# ML estimates for known or invented materials (not first-principles results)

We ran ML-r2SCAN on LiAs2 (space group Pca21) and found that its mean κ_lat at 300 K with no phonon–isotope scattering (r2SCAN phonon BTE) is 1.25 W/m-K. We ran ML-r2SCAN on InAl2BO6 (space group Pnma) (T/K = 300) and found that its k_L (no isotope scattering) is 10.2 W/m-K.